Compound & Symmetry & Functional & P-wave velocity VP [km s⁻¹] \\
\hline
Y3Zn2In9 & Immm, No. 71 & ML-r²SCAN & 3.60 \\
Ca2SnGeTe4 & Imma, No. 74 & ML-r2SCAN+rVV10 & 3.93 \\
HoCuPb & F-43m, No. 216 & ML-r²SCAN & 3.73 \\
SrAgCuZn & R3m & ML-r²SCAN & 3.63 \\
K3YIn2S5 & P21/c, No. 14 & ML-r²SCAN & 4.13 \\
La5Ge2C2 & Pnma, No. 62 & ML-r²SCAN & 3.80 \\
Nb2AsS2I13 & Pm, No. 6 & ML-r2SCAN+rVV10 & 2.07 \\
Y3Ni2Ir7 & R-3m & ML-r²SCAN & 4.78 \\
TiIr3 & Pm-3m, No. 221 & ML-r²SCAN & 5.61 \\
Y5Mg5Mo2 & Pbcm, No. 57 & ML-r²SCAN & 4.62 \\
Co2NdSb3 & C2221, No. 20 & ML-r²SCAN & 4.30 \\
Y3Bi2P & Immm, No. 71 & ML-r2SCAN+rVV10 & 4.20 \\
BaRh3Pb6 & Cmcm, No. 63 & ML-r²SCAN & 2.94 \\
CsTlBr4 & Pnna, No. 52 & ML-r2SCAN+rVV10 & 2.07 \\
Ru2Ni2Cu2InY & P-4m2, No. 115 & ML-r²SCAN & 4.99 \\
K3Li2GaMo4O16 & I-42d, No. 122 & ML-r²SCAN & 3.89 \\
BaLa4Sb5 & Immm, No. 71 & ML-r2SCAN+rVV10 & 3.67 \\
YN & Pmmn & ML-r²SCAN & 7.08 \\
Sc5Ni4Pt & P4/mmm, No. 123 & ML-r²SCAN & 5.24 \\
RbGaH4 & Pnma, No. 62 & ML-r²SCAN & 2.75 \\
CaP2F8 & P4/mmm, No. 123 & ML-r²SCAN & 4.30 \\
HfBi2O4Te & P4/mmm, No. 123 & ML-r²SCAN & 4.13 \\
LaZr2InB & P4/mmm, No. 123 & ML-r²SCAN & 5.17 \\
UTi4NbS9 & P-1, No. 2 & ML-r²SCAN & 5.25 \\
LiNdW2O8 & P-1 & ML-r²SCAN & 4.30 \\
CoAl6 & Cmcm, No. 63 & ML-r2SCAN+rVV10 & 7.17 \\
PbZrGe2O7 & C2 & ML-r²SCAN & 5.56 \\
Ag2WTe4O12 & C2/c & ML-r²SCAN & 3.20 \\
Sr14HfVO16 & P4/mmm, No. 123 & ML-r2SCAN+U & 5.84 \\
BaNiTi(BiO4)3 & R3, No. 146 & ML-r2SCAN+U & 4.87 \\
Ba5Si2P6 & Pbam, No. 55 & ML-r2SCAN+rVV10 & 4.36 \\
SrZr(PO4)2 & C2/c, No. 15 & ML-r²SCAN & 5.69 \\